Surrogate-model predictions

SiC (space group F-43m), Sn migration by the vacancy mechanism, 3C, on Si's site, paired with a vacancy of Si, charge -2 by ML-predicted HSE06 -> migration barrier 3.76 eV